According to an ML model of the study of a defect (r2SCAN, against HSE06's band edges), an interstitial Ag atom (Agᵢ) in Lu₂O₂(O₂) [#12] (remark: further charges may be stable) has a defect's formation energy in mid-gap, under the growth that favours it of 3.93 eV.
At the ML-r2SCAN with HSE06 band edges level, Ba substituting for K (BaK) in K₂AcIO₆ [#225] (defect formation energy minimized over growth conditions) (remark: further charges may be stable) shows a formation energy with Fermi level in mid gap of 0.02 eV.
At the ML-r2SCAN with HSE06 band edges level, Cl on O's site in MgO [Fm-3m] (in the growth that favours it most) (remark: further charges may be stable) shows a formation energy with Fermi level in mid gap of 1.83 eV.
According to ML-r2SCAN+rVV10 with HSE06 band edges, F substituting for S (FS) in CuSbS₂ [#62] (defect formation energy minimized over growth conditions) (remark: further charges may be stable) has a formation energy with Fermi level in mid gap of 1.19 eV.
At the ML-r2SCAN with HSE06 band edges level, Cu substituting for Mg (CuMg) in Mg₃As₂ [#206] (defect formation energy minimized over growth conditions) (remark: further charges may be stable) shows a formation energy with Fermi level in mid gap of 1.03 eV.
According to ML-r2SCAN+rVV10 with HSE06 band edges, Al substituting for Ti (AlTi) in Ba₂TiS₄ [#11] (defect formation energy minimized over growth conditions) (remark: further charges may be stable) has a formation energy with Fermi level in mid gap of 0.11 eV.
At the ML-r2SCAN with HSE06 band edges level, a S vacancy defect (VS) in Na₄InIr₃S₈ [#166] (defect formation energy minimized over growth conditions) (remark: further charges may be stable) shows a formation energy with Fermi level in mid gap of 1.91 eV.
At the ML-r2SCAN with HSE06 band edges level, Sb on B's site in LaB3O6 [C2/c] (in the growth that favours it most) (remark: further charges may be stable) shows a formation energy with Fermi level in mid gap of 2.52 eV.
At the ML-r2SCAN with HSE06 band edges level, Ni substituting for Be (NiBe) in BeSiN₂ [#33] (defect formation energy minimized over growth conditions) (remark: further charges may be stable) shows a formation energy with Fermi level in mid gap of 2.45 eV.
At the ML model of the study of a defect (r2SCAN, against HSE06's band edges) level, Ge substituting for Th (GeTh) in Th₂N₃H [#156] (remark: further charges may be stable) shows a defect's formation energy in mid-gap, under the growth that favours it of 2.70 eV.
According to ML-r2SCAN with HSE06 band edges, an O self-interstitial (Oᵢ) in BaMoO₃(SO₃) [#14] (defect formation energy minimized over growth conditions) (remark: further charges may be stable) has a formation energy with Fermi level in mid gap of 2.44 eV.
According to an ML model of the study of a defect (r2SCAN+rVV10, against HSE06's band edges), an interstitial H atom (Hᵢ) in Mn₅Ca₂Se₃I₈ [#164] (remark: further charges may be stable) has a defect's formation energy in mid-gap, under the growth that favours it of 1.68 eV.